Machine-learned estimates follow: all values approximate what the named method would give, and none is a calculation or measurement. Some random noise has been added.

For the segregation energy per atom (most stable interface position minus a position inside the semiconductor) for Cd on Si(110) with an extra Au atom between lattice sites at the interface (remark: an idealized interface), the ML-predicted r2SCAN value is -2.66 eV.
ML-predicted r2SCAN puts the energy of segregation (dopant at the optimal interface site minus dopant in the semiconductor) for one S atom in an interstitial position where Yb meets Si(110) (remark: an idealized interface) at -5.21 eV.
ML-predicted r2SCAN bulk-to-interface transfer energy (dopant energy at the best interface site minus that in the semiconductor) for Hf5Si3 on Ge(111) with Ni at an interstitial site at the interface (remark: an idealized interface): -1.99 eV.
The ML-predicted r2SCAN segregation energy (final minus initial energy as the dopant leaves the semiconductor interior for the best interface site) for the Nb interstitial at the interface of ScGa3 on Si(110) (remark: an idealized interface) is about -1.9 eV.
